These notes report only estimates from a machine-learned model of what the named methods would give, not calculations or measurements. Some random noise has been added.

Method: ML-HSE06; property: defect-pair binding energy (all species neutral, positive for attraction); structure: a single H atom replacing Si as a nearest neighbour of the Ta interstitial in Si (Fd-3m); value: 3.11 eV.
Entry for Cr substituting for Si next to the Ag_Si substitutional defect in silicon: ML-HSE06 binding energy (energy released when two neutral defects form a neutral pair) = 0.63 eV.
We consider substitutional Be on the Ge site next to the Mn_i defect in SiGe, ordered as zinc blende (the real alloy is random), for which the ML-HSE06 pair binding energy (neutral charge states, negative if unbound) is 1.71 eV.
The ML-HSE06 data give the pairwise binding energy for the first-neighbour pair formed by W occupying one Ge site and a substitutional Se atom in Ge (remark: all defects neutral) as about 1.96 eV.
